Estimates for ideal, clean interfaces

Crystal	Theory	Work of separation [J/m²]
tetragonal Pd₄S(110)/face-centered cubic Au(100) junction	surrogate r2SCAN+rVV10	3.01